* SrTeSe [Cc]: ML-r2SCAN+rVV10 hole mass 0.60 m_e
* Hf7Si [Pnma]: ML-DFT-r2SCAN energy of formation -0.18 eV per atom
* MgCr6Ge6 [P6/mmm, No. 191]: ML-DFT-r2SCAN resistivity at 300 K 66 μΩ cm
* LuVCrB6 [Immm, No. 71]: ML-DFT-r2SCAN resistivity at 300 K 22.4 μΩ cm
* tantalum borate (100)/rhombohedral lanthanum aluminate (10-14) interface: ML-r2SCAN+rVV10 (remark: this method failed a lab check) work of separation 2.71 J/m²
* amorphous Al61La20Fe19 oxide: ML-r2SCAN with HSE06's shift (remark: a learned potential made the glass; this method failed a lab check) estimated Tauc gap 4.64 eV
* interface of KTaxSb1−xO3 (x = 0.25) with potassium tantalate grown on SrTiO3(001): an ML model of a dielectric-dependent hybrid+SOC (remark: this method failed a lab check) hole barrier from the first layer into the second -0.37 eV
* amorphous MgSiOxNy (Mg:Si = 59:41, O:N = 80:20): ML-DFT-r2SCAN (remark: a learned potential made the glass) formation energy -2.52 eV/atom
* Ni2Pd5Al [P63/mmc, No. 194]: ML-DFT-r2SCAN estimated band gap 0.00 eV
* LaPtNbO6 [P21/c, No. 14]: ML-DFT-r2SCAN electronic permittivity by r2SCAN 5.89
* Al4N2Se2S [C2/m], (001) surface: ML-DFT-r2SCAN surface energy 0.05 J/m²
* Cu3Al [Fm-3m, No. 225], (211) surface: ML-DFT-r2SCAN work function 4.55 eV
* NaAsSeO [R3m, No. 160]: ML-DFT-r2SCAN hole mass 1.03 m_e
* Sc5Co [R-3m, No. 166], (0001) surface: ML-DFT-r2SCAN surface energy 1.17 J/m²
* ZnAl2S4 [Fd-3m, No. 227], (100) surface: ML-DFT-r2SCAN surface energy 0.66 J/m²
* La3GaO [Pm-3m, No. 221], (310) surface: ML-r2SCAN+rVV10 work function 2.74 eV